To the reader: each result here is what a machine-learned model estimates the named functional would give, not a calculation or measurement. Some random noise has been added.

Going by surrogate HSE06, the pairing energy (neutral pair from neutral constituents, > 0 is attractive) for the chromium–lithium complex (Cr_{Ge}–Li_{Ge}) in zinc-blende SiGe (F-43m, ordered alloy phase) should be about 0.9 eV.
Property: E$_{bind}$ for neutral defects (energy released on pairing); system: Sb on O's site next to interstitial Hf in β-Ga2O3 (C2/m); surrogate HSE06 value: 1.8 eV.
The surrogate r2SCAN functional places the energy of segregation (dopant at the optimal interface site minus dopant in the semiconductor) for the Sr₅Ge₃/Si(110) interface with a substitutional Zn atom (remark: an idealized interface) at -2.25 eV.
With surrogate HSE06, the complex binding energy (neutral pair from neutral constituents, positive if bound) for the C_Si-Re_Si associate in diamond cubic elemental silicon (#227) is 1.0 eV.
For ZrO₂(-111) (baddeleyite structure) coated with Cu(001), with 1.1e15 atoms/cm² of B at the boundary (remark: this method failed a lab check: a work of adhesion's change between two substrates), the surrogate r2SCAN+rVV10 relaxed separation energy per unit area is 1.58 J/m2.
Based on surrogate HSE06, the binding energy (positive means attraction) for neutral pair from neutral constituents for Ni on Zr's site next to Te on O's site in monoclinic ZrO2 (P21/c) is estimated at 3.5 eV.
Using surrogate HSE06, we find that the trap binding energy (last interstitial only, all species neutral, positive if trapped) for diamond-cubic germanium containing one Ta atom in an interstitial position attached to a vacancy whose nearest neighbours include one N is about 4.99 eV.
Surrogate HSE06 puts the E_bind for neutral defects (> 0 is attractive) for the Co_Si–Ag_Si center in zinc-blende SiGe (ordered alloy structure) at about 0.2 eV.
If you need the binding energy of the complex for neutral defects (isolated defects minus complex) for a B interstitial defect adjacent to a Ru interstitial defect in zinc-blende Si0.5Ge0.5 (an ordered alloy), surrogate HSE06 gives about 1.8 eV.
Applied to interstitial Au next to interstitial Mn in bixbyite In2O3 (Ia-3), surrogate HSE06 gives the E$_{bind}$ for neutral defects (positive means attraction) as 1.1 eV.
With surrogate HSE06, the complex binding energy (neutral defects, positive means attraction) for the Ca(Ge)–O(Ge) center in zinc-blende Si0.5Ge0.5 (an ordered alloy) is 3.0 eV.
With surrogate r2SCAN, the segregation energy for the P_Si substitutional defect sitting between the Pd₅In₃ film and the Si(111) surface (remark: an idealized interface) is about -1.2 eV.
The surrogate HSE06 number for the pair binding energy (isolated defects minus complex) for neutral pair from neutral constituents of B on Si's site next to Na on Si's site in zinc-blende SiGe (F-43m, an ordered alloy) is 0.9 eV.
The value we adopt for the surrogate HSE06 binding energy (positive if they attract) (between neutral defects) of As(C)-Te(C) in 4H-silicon carbide (No. 186) is about 0.5 eV.
The entry for the interface between Al₃Sc(111) and TiSi₂(001) (C49 structure) containing a sheet density of 8.4e14 B atoms per cm² (remark: not checked against measurements) records the surrogate r2SCAN work of separation (relaxed separated slabs minus the joined interface, per unit area, with the impurity on its preferred side) as about 2.2 J/m2.
With the surrogate HSE06 functional, the interstitial-to-cluster binding energy for a complex of one vacancy and four Zn on adjoining lattice sites in diamond cubic Si (No. 227) after capturing an extra Co atom between lattice sites (remark: all defects neutral) works out to 1.6 eV.
The value we adopt for the surrogate r2SCAN bulk-to-interface segregation energy of a single Cu interstitial at the interface between TaRh₃ (relaxed from COD 1537859) and Si(110) (remark: an idealized interface) is -1.7 eV.
